Estimates for ideal, clean interfaces

ML-r2SCAN+rVV10 gives CuPd(110) on top of Ga2O3(11−20) (corundum structure) (remark: this method failed a lab check: a work of adhesion's change between two substrates) a work of separation of 1.38 J/m².

ML-r2SCAN+rVV10 predicts that hexagonal NbN(10-11)/VB(010) has a work of separation of 4.33 J/m².

ML-r2SCAN+rVV10 predicts that I4/mmm In(001) on Cmcm LaRh(001) has a work of separation of 2.07 J/m².

ML-r2SCAN+rVV10 predicts that LaCuO3(11-20)/CaMg2Bi2(10-11) (remark: this method failed a lab check: work of separation) has a work of separation of 1.76 J/m².